Surrogate-model predictions for known or invented materials (not calculations):

ML-r2SCAN+rVV10 run on a-Si22Al8.2Zr5.3O59.3N5.2 (remark: a learned potential made the glass) finished: formation energy = -2.92 eV atom⁻¹